| compound | symmetry | theory | ΔEf [eV/atom] |
|---|---|---|---|
| Ag4 Ru5 Sm1 | Cmmm | ML-r²SCAN | 0.0 |
| Ba2 Ge1 Pd6 Te1 | C2/m | ML-r²SCAN | -0.7 |
| Ga5Re4H45C10N6 | C2/m | ML-PBEsol | -0.1 |
| YCoB2O6 | P-1 | ML-HSE06 | -2.5 |
| Pt5 Si2 Sr1 | Immm | ML-r²SCAN | -0.9 |
| Mo2 Nb1 O2 S4 | P4mm | ML-r2SCAN+rVV10 | -1.4 |
| Al7 Mo1 N8 Sn8 | P-4 | ML-r²SCAN | -0.6 |
| stannous fluoride (SnF2) | C2/c | ML-r2SCAN+rVV10 | -2.4 |
| Cs6TiAl5Pt4Rh | I4/mmm | ML-r²SCAN | -0.5 |
| Li1 O8 Sc1 Ti2 W1 | Cmc2_1 | ML-HSE06 | -2.9 |
| O6 Ru1 Ti2 | Cmmm | ML-PBEsol | -2.4 |
| Ag1 As2 Ce1 Cu1 | P-3m1 | ML-HSEsol | -0.7 |
| Ge1 S3 Sc6 Si2 | C2/m | ML-HSE06 | -1.4 |
| RbRa7Sc4Ru4B24 | P-4m2 | ML-r²SCAN | -0.4 |
| Cs1 Cu3 In1 Se12 Ti5 | I4/m | ML-r²SCAN | -1.1 |
| calcium pyroarsenate (Ca2As2O7) | P4_12_12 | ML-r²SCAN | -2.3 |